Q: What does ML-DFT-r2SCAN give for a solid solution of scandium in aluminum at a temperature of 400 K?
A: The free energy of grain boundary segregation is -0.4 eV.

Task: estimate the ML-DFT-r2SCAN result for a solid solution of molybdenum in rhodium at a temperature of 650 K.
Answer: free energy of grain boundary segregation -0.2 eV

Q: What does ML-DFT-r2SCAN give for a solid solution of yttrium in titanium at a temperature of 600 K?
A: The free energy of grain boundary segregation is -0.3 eV.

Q: What does ML-DFT-r2SCAN give for a solid solution of mercury in tantalum at a temperature of 550 K?
A: The free energy of grain boundary segregation is -0.5 eV.

Task: estimate the ML-DFT-r2SCAN result for a solid solution of iodine in rhodium at a temperature of 550 K.
Answer: free energy of grain boundary segregation -1.3 eV

Q: What does ML-DFT-r2SCAN give for a solid solution of potassium in gold at a temperature of 500 K?
A: The free energy of grain boundary segregation is -1.0 eV.

Task: estimate the ML-DFT-r2SCAN result for a solid solution of bismuth in titanium at a temperature of 500 K.
Answer: free energy of grain boundary segregation -0.4 eV

Q: What does ML-DFT-r2SCAN give for a solid solution of iridium in titanium at a temperature of 650 K?
A: The free energy of grain boundary segregation is -0.5 eV.

Q: What does ML-DFT-r2SCAN give for a solid solution of beryllium in copper at a temperature of 400 K?
A: The free energy of grain boundary segregation is -0.4 eV.

Task: estimate the ML-DFT-r2SCAN result for a solid solution of technetium in nickel at a temperature of 900 K.
Answer: free energy of grain boundary segregation -0.2 eV

Task: estimate the ML-DFT-r2SCAN result for a solid solution of mercury in tantalum at a temperature of 850 K.
Answer: free energy of grain boundary segregation -0.5 eV

Q: What does ML-DFT-r2SCAN give for a solid solution of barium in aluminum at a temperature of 800 K?
A: The free energy of grain boundary segregation is -2.2 eV.

Q: What does ML-DFT-r2SCAN give for a solid solution of nitrogen in nickel at a temperature of 450 K?
A: The free energy of grain boundary segregation is -0.9 eV.

Q: What does ML-DFT-r2SCAN give for Pd in Ta at 550 K?
A: The free energy of grain boundary segregation is -0.5 eV.

Task: estimate the ML-DFT-r2SCAN result for a solid solution of selenium in copper at a temperature of 400 K.
Answer: free energy of grain boundary segregation -0.9 eV

Task: estimate the ML-DFT-r2SCAN result for a solid solution of magnesium in titanium at a temperature of 800 K.
Answer: free energy of grain boundary segregation -0.2 eV

Q: What does ML-DFT-r2SCAN give for a solid solution of iridium in aluminum at a temperature of 700 K?
A: The free energy of grain boundary segregation is -0.6 eV.

Task: estimate the ML-DFT-r2SCAN result for a solid solution of yttrium in nickel at a temperature of 400 K.
Answer: free energy of grain boundary segregation -1.7 eV

Q: What does ML-DFT-r2SCAN give for a solid solution of bromine in platinum at a temperature of 700 K?
A: The free energy of grain boundary segregation is -1.0 eV.

Q: What does ML-DFT-r2SCAN give for a solid solution of barium in titanium at a temperature of 450 K?
A: The free energy of grain boundary segregation is -0.7 eV.

Task: estimate the ML-DFT-r2SCAN result for a solid solution of scandium in palladium at a temperature of 400 K.
Answer: free energy of grain boundary segregation -0.1 eV

Q: What does ML-DFT-r2SCAN give for a solid solution of zirconium in aluminum at a temperature of 800 K?
A: The free energy of grain boundary segregation is -0.4 eV.

Task: estimate the ML-DFT-r2SCAN result for Na in Ru at 850 K.
Answer: free energy of grain boundary segregation -0.9 eV

Task: estimate the ML-DFT-r2SCAN result for a solid solution of lithium in silver at a temperature of 600 K.
Answer: free energy of grain boundary segregation -0.1 eV

Q: What does ML-DFT-r2SCAN give for a solid solution of yttrium in tantalum at a temperature of 650 K?
A: The free energy of grain boundary segregation is -1.0 eV.

Q: What does ML-DFT-r2SCAN give for a solid solution of beryllium in tantalum at a temperature of 850 K?
A: The free energy of grain boundary segregation is -1.8 eV.

Task: estimate the ML-DFT-r2SCAN result for a solid solution of germanium in nickel at a temperature of 750 K.
Answer: free energy of grain boundary segregation -0.4 eV

Q: What does ML-DFT-r2SCAN give for a solid solution of antimony in copper at a temperature of 450 K?
A: The free energy of grain boundary segregation is -0.7 eV.

Q: What does ML-DFT-r2SCAN give for a solid solution of zinc in silver at a temperature of 900 K?
A: The free energy of grain boundary segregation is -0.1 eV.

Task: estimate the ML-DFT-r2SCAN result for a solid solution of barium in copper at a temperature of 750 K.
Answer: free energy of grain boundary segregation -2.3 eV

Q: What does ML-DFT-r2SCAN give for a solid solution of niobium in gold at a temperature of 400 K?
A: The free energy of grain boundary segregation is -0.2 eV.

Task: estimate the ML-DFT-r2SCAN result for Sn in Cu at 700 K.
Answer: free energy of grain boundary segregation -0.6 eV